These calculated values have been blurred a little, so none is exact

With approximate HSE06, we obtain for the first-neighbour pair formed by the Al_Zr substitutional defect and one Ta atom in place of a host Zr atom in monoclinic ZrO2 a +1/0 charge-state transition energy above the VBM of 0.9 eV.
With approximate HSE06, we obtain for the first-neighbour pair formed by one Zn atom in place of a host Al atom and Zr on the Al sublattice in corundum (Al2O3) a ε(+2/+1) − E_V of 0.02 eV.